{"formula": "junction between InAs₀.₄₃₇₅P₀.₅₆₂₅ and In₀.₆₂₅Al₀.₃₇₅As on In₀.₈₇₅Ga₀.₁₂₅P(110)", "xc": "ML-HSE06 + spin-orbit coupling", "remark": "this method failed a lab check", "electron barrier from InAs₀.₄₃₇₅P₀.₅₆₂₅ into In₀.₆₂₅Al₀.₃₇₅As [eV]": 0.25}
{"formula": "Hg0.5Zn0.3125Mg0.1875Se/GaAs0.125Sb0.875 on GaSb(001)", "xc": "ML-HSE06 + spin-orbit coupling", "remark": "this method failed a lab check", "electron barrier from Hg₀.₅Zn₀.₃₁₂₅Mg₀.₁₈₇₅Se into GaAs₀.₁₂₅Sb₀.₈₇₅ [eV]": 0.64}
{"formula": "junction between InAs₀.₀₆₂₅P₀.₉₃₇₅ and In₀.₁₈₇₅Ga₀.₈₁₂₅As on ZnTe(001)", "xc": "ML-HSE06 + spin-orbit coupling", "remark": "this method failed a lab check", "electron barrier from InAs₀.₀₆₂₅P₀.₉₃₇₅ into In₀.₁₈₇₅Ga₀.₈₁₂₅As [eV]": -0.27}
{"formula": "junction between In₀.₅Ga₀.₅P and In₀.₂₅Al₀.₆₈₇₅Ga₀.₀₆₂₅As on GaAs(001)", "xc": "ML-HSE06 + spin-orbit coupling", "remark": "this method failed a lab check", "electron barrier from In₀.₅Ga₀.₅P into In₀.₂₅Al₀.₆₈₇₅Ga₀.₀₆₂₅As [eV]": 0.06}
{"formula": "junction between InAs₀.₁₈₇₅P₀.₇₅Sb₀.₀₆₂₅ and In₀.₃₇₅Al₀.₃₁₂₅Ga₀.₃₁₂₅P on GaSb(110)", "xc": "ML-HSE06 + spin-orbit coupling", "remark": "this method failed a lab check", "electron barrier from InAs₀.₁₈₇₅P₀.₇₅Sb₀.₀₆₂₅ into In₀.₃₇₅Al₀.₃₁₂₅Ga₀.₃₁₂₅P [eV]": 0.24}
{"formula": "junction between Si₀.₀₉₃₇₅Ge₀.₉₀₆₂₅ and Hg₀.₁₂₅Zn₀.₈₇₅Se on GaAs(110)", "xc": "ML-HSE06 + spin-orbit coupling", "remark": "this method failed a lab check", "electron barrier from Si₀.₀₉₃₇₅Ge₀.₉₀₆₂₅ into Hg₀.₁₂₅Zn₀.₈₇₅Se [eV]": -0.13}
{"formula": "junction between Ni and Si₀.₈₇₅Ge₀.₁₂₅ on ZnS₀.₀₆₂₅Se₀.₉₃₇₅(001)", "xc": "ML-HSE06 + spin-orbit coupling", "remark": "this method failed a lab check", "electron barrier from Ni into Si₀.₈₇₅Ge₀.₁₂₅ [eV]": -0.50}
{"formula": "In0.5625Ga0.4375P/AlAs on Si0.5Ge0.5(110)", "xc": "ML-HSE06 + spin-orbit coupling", "remark": "this method failed a lab check", "electron barrier from In₀.₅₆₂₅Ga₀.₄₃₇₅P into AlAs [eV]": -0.14}
{"formula": "junction between InAs and GaAs on InP(001)", "xc": "ML-HSE06 + spin-orbit coupling", "remark": "this method failed a lab check", "electron barrier from InAs into GaAs [eV]": 0.38}
{"formula": "GaAs0.3125Sb0.6875/AlAs0.3125P0.1875Sb0.5 on AlAs0.6875Sb0.3125(001)", "xc": "ML-HSE06 + spin-orbit coupling", "remark": "this method failed a lab check", "electron barrier from GaAs₀.₃₁₂₅Sb₀.₆₈₇₅ into AlAs₀.₃₁₂₅P₀.₁₈₇₅Sb₀.₅ [eV]": 0.06}
{"formula": "junction between Si₀.₅₉₃₇₅Ge₀.₄₀₆₂₅ and Hg₀.₂₅Zn₀.₅Cd₀.₂₅S on Ge(110)", "xc": "ML-HSE06 + spin-orbit coupling", "remark": "this method failed a lab check", "electron barrier from Si₀.₅₉₃₇₅Ge₀.₄₀₆₂₅ into Hg₀.₂₅Zn₀.₅Cd₀.₂₅S [eV]": -0.38}
{"formula": "junction between In₀.₀₆₂₅Al₀.₀₆₂₅Ga₀.₈₇₅N and In₀.₁₈₇₅Al₀.₈₁₂₅N on GaN(0001)", "xc": "ML-HSE06 + spin-orbit coupling", "remark": "this method failed a lab check", "electron barrier from In₀.₀₆₂₅Al₀.₀₆₂₅Ga₀.₈₇₅N into In₀.₁₈₇₅Al₀.₈₁₂₅N [eV]": 0.43}